amorphous Ni56Si24B20 oxynitride with 36% N | ML-r2SCAN meta-GGA (remark: a learned potential made the glass) | static dielectric constant ε<sub>0</sub>: 9.1
WCrRh<sub>2</sub>B<sub>2</sub> (tungsten chromium rhodium boride) (Pmn2<sub>1</sub>) | ML-r2SCAN meta-GGA | predicted VBM–CBM gap: 0.00 eV
CaAlSn (F-43m), (110) surface | ML-r2SCAN meta-GGA | work function φ: 3.55 eV
SiCO<sub>4</sub> (I-4), 300 K | ML-r2SCAN meta-GGA | isotopically pure lattice thermal conductivity: 29.0 W m⁻¹ K⁻¹
C<sub>7</sub>H<sub>5</sub>MgNO<sub>5</sub> (P2<sub>1</sub>/c) | ML-r2SCAN meta-GGA | average lattice thermal conductivity κ<sub>L</sub> at 300 K without isotope scattering (Boltzmann transport equation, r2SCAN): 3.24 W m⁻¹ K⁻¹
Fe-Ni compound Fe<sub>3</sub>Ni<sub>7</sub> (C2/m), (31-2) surface plane | ML-r2SCAN+rVV10 | work function φ: 5.03 eV
Pb2HfTiO6 (R3m), N on O's site, in the growth that favours it most | ML-r2SCAN with HSE06 band edges (remark: further charges may be stable) | defect formation energy with E<sub>F</sub> halfway between the VBM and CBM: 2.55 eV
Li2CaTiF8 (I-4) | ML-r2SCAN meta-GGA | m<sub>e</sub>*: 31 m₀
La-Co-Mn compound La<sub>6</sub>Co<sub>2</sub>Mn (P-31m) | ML-r2SCAN+rVV10 | formation enthalpy: 0.08 eV per atom
Na<sub>2</sub>PdCl<sub>6</sub> (sodium palladium chloride) (R-3) | ML-r2SCAN+rVV10 | m<sub>e</sub>*: 3.4 m₀
ZrO<sub>2</sub> with an AgTl overlayer | ML-r2SCAN meta-GGA (remark: a learned potential made the glass; this method failed a lab check) | WF_eff: 3.93 eV
P-3m1 Ta2C(0001) on P-31m BaSb2O6(11-20) | ML-r2SCAN+rVV10 with HSE06 band edges (remark: this method failed a lab check) | Schottky barrier to the conduction band: 0.69 eV